Estimates for ideal, clean interfaces

{"formula": "film of Cmc21 Bi2SiO5(100) on Fm-3m HgF2(100)", "xc": "surrogate r2SCAN+rVV10", "separation work [J/m²]": 2.2}
{"formula": "film of Fm-3m Co2MnGe(100) on Im-3m Li(100)", "xc": "surrogate r2SCAN+rVV10", "separation work [J/m²]": 2.6}
{"formula": "I4/mmm In(110) on I-42d CuAlTe2(110)", "xc": "surrogate r2SCAN+rVV10", "remark": "this method failed a lab check: work of separation", "separation work [J/m²]": 0.7}
{"formula": "film of P21/m ZrTe3(10-1) on R3c BiFeO3(11-20)", "xc": "surrogate r2SCAN+rVV10", "remark": "this method failed a lab check: work of separation", "separation work [J/m²]": 1}
{"formula": "Fd-3m YNi2(111) on P63/mmc La(0001)", "xc": "surrogate r2SCAN+rVV10", "separation work [J/m²]": 2.5}
{"formula": "P-3m1 Ag2F(10-10) on P63/mmc InGaO3(10-12)", "xc": "surrogate r2SCAN+rVV10", "remark": "this method failed a lab check: work of separation", "separation work [J/m²]": 1.2}
{"formula": "film of I41md NbP(103) on Im-3m V(100)", "xc": "surrogate r2SCAN+rVV10", "separation work [J/m²]": 4.3}
{"formula": "Pt(001) on a BeAl2O4(100) substrate", "xc": "surrogate r2SCAN+rVV10", "remark": "this method failed a lab check: a work of adhesion's change between two substrates", "ideal work of separation (W_sep) [J/m²]": 1.8}
{"formula": "film of Im-3m Nb(110) on Pnma CaSnO3(001)", "xc": "surrogate r2SCAN+rVV10", "remark": "this method failed a lab check: work of separation", "separation work [J/m²]": 4}
{"formula": "Fd-3m ZrMo2(111) on P-3m1 CaCd2Sb2(0001)", "xc": "surrogate r2SCAN+rVV10", "remark": "this method failed a lab check: work of separation", "separation work [J/m²]": 2.6}
{"formula": "Fm-3m ScSb(100) on Pm-3m Ni3Ge(111)", "xc": "surrogate r2SCAN+rVV10", "separation work [J/m²]": 2.2}
{"formula": "film of I4/mmm Na2HgO2(001) on I-42m Cu2HgGeS4(001)", "xc": "surrogate r2SCAN+rVV10", "separation work [J/m²]": 0.4}
{"formula": "film of Pm-3m NbIr3(100) on I-4 ZnAl2Se4(100)", "xc": "surrogate r2SCAN+rVV10", "remark": "this method failed a lab check: work of separation", "separation work [J/m²]": 2.4}
{"formula": "film of P63/mmc Na3P(10-10) on Pmc21 ScAlN2(010) [wurtzite (10-10)]", "xc": "surrogate r2SCAN+rVV10", "separation work [J/m²]": 1.2}
{"formula": "film of P4/mmm MnGa(001) on Pm-3m NdZn(111)", "xc": "surrogate r2SCAN+rVV10", "separation work [J/m²]": 2.9}
{"formula": "film of P-3m1 ZrSe2(0001) on Pnnm CaCl2(110)", "xc": "surrogate r2SCAN+rVV10", "separation work [J/m²]": 0.1}
{"formula": "P4/mbm Mo3B2(100) on Cmcm CaSO4(010)", "xc": "surrogate r2SCAN+rVV10", "remark": "this method failed a lab check: work of separation", "separation work [J/m²]": 0.9}
{"formula": "Pm-3m Cu3Au(111) on F-43m CdTe(111)B", "xc": "surrogate r2SCAN+rVV10", "remark": "this method failed a lab check: work of separation", "separation work [J/m²]": 1.2}
{"formula": "film of R-3m KLaS2(10-14) on I4/mmm Pr2O2Te(103)", "xc": "surrogate r2SCAN+rVV10", "separation work [J/m²]": 0.9}
{"formula": "film of R-3m Ti8C5(0001) on Pm-3m LaB6(111)", "xc": "surrogate r2SCAN+rVV10", "separation work [J/m²]": 4}
{"formula": "film of F-43m ZnTe(111)A on Fdd2 Au2O3(110)", "xc": "surrogate r2SCAN+rVV10", "separation work [J/m²]": 2.2}
{"formula": "film of Fm-3m ZrB12(110) on Pm-3n Nb3Ge(100)", "xc": "surrogate r2SCAN+rVV10", "separation work [J/m²]": 4.5}
{"formula": "film of R-3m KTbS2(0001) on R3m MoS2(0001)", "xc": "surrogate r2SCAN+rVV10", "separation work [J/m²]": 0.3}
{"formula": "Pmmn Ag3Sn(001) on I4/mmm WSi2(101)", "xc": "surrogate r2SCAN+rVV10", "separation work [J/m²]": 1.9}